Properties predicted by machine learning for possibly hypothetical materials

ML-r2SCAN with HSE06's shift run on non-crystalline 59.8SnO2-31.5MgO-8.7Ga2O3 (mol%) (remark: a learned potential made the glass; this method failed a lab check) finished: optical constant n at 633 nm = 1.959
ML-r2SCAN with HSE06's shift run on amorphous Sn72N28 oxide (remark: a learned potential made the glass; this method failed a lab check) finished: optical constant n at 633 nm = 2.011
ML-r2SCAN with HSE06's shift run on non-crystalline Fe65N35 (ρ = 2.853 g/cm³) (remark: a learned potential made the glass; this method failed a lab check) finished: optical constant n at 633 nm = 2.66
ML-r2SCAN with HSE06's shift run on amorphous Zn49S27Ga24 oxide (remark: a learned potential made the glass; this method failed a lab check) finished: optical constant n at 633 nm = 1.770
ML-r2SCAN with HSE06's shift run on amorphous Y75Zr25 oxide (remark: a learned potential made the glass; this method failed a lab check) finished: optical constant n at 633 nm = 2.033
ML-r2SCAN with HSE06's shift run on non-crystalline 76.5GeO2-23.5Nb2O5 (mol%) (remark: a learned potential made the glass; this method failed a lab check) finished: optical constant n at 633 nm = 1.821
ML-r2SCAN with HSE06's shift run on non-crystalline 47B2O3-38Ta2O5-15La2O3 (mol%) (remark: a learned potential made the glass; this method failed a lab check) finished: optical constant n at 633 nm = 1.875
ML-r2SCAN with HSE06's shift run on non-crystalline 71TiO2-22HfO2-7ZrO2 (mol%) (remark: a learned potential made the glass; this method failed a lab check) finished: optical constant n at 633 nm = 2.338
ML-r2SCAN with HSE06's shift run on non-crystalline Si0.67Ca0.33O0.942N0.485 (remark: a learned potential made the glass; this method failed a lab check) finished: optical constant n at 633 nm = 1.753
ML-r2SCAN with HSE06's shift run on non-crystalline 65.8SiO2-26.6Y2O3-7.6CaO (mol%) (remark: a learned potential made the glass; this method failed a lab check) finished: optical constant n at 633 nm = 1.731
ML-r2SCAN with HSE06's shift run on non-crystalline 81.1WO3-13.7TiO2-5.3Ta2O5 (mol%) (remark: a learned potential made the glass; this method failed a lab check) finished: optical constant n at 633 nm = 1.955
ML-r2SCAN with HSE06's shift run on amorphous Al59Lu36Si5 oxide (remark: a learned potential made the glass; this method failed a lab check) finished: optical constant n at 633 nm = 1.776